Values estimated by a neural network for possibly hypothetical materials (not simulated directly):

[ML-DFT-HSE06] YNbO4 (space group P21/c): predicted band gap = 4.58 eV
[ML-DFT-HSE06] KNa6Be2AlF14 (space group P21): predicted band gap = 8.92 eV
[ML-DFT-HSE06] AgBiTi2O6 (space group R3): predicted band gap = 3.53 eV
[ML-DFT-HSE06] yttrium disulfide (YS2) (space group Immm, No. 71): predicted band gap = 2.00 eV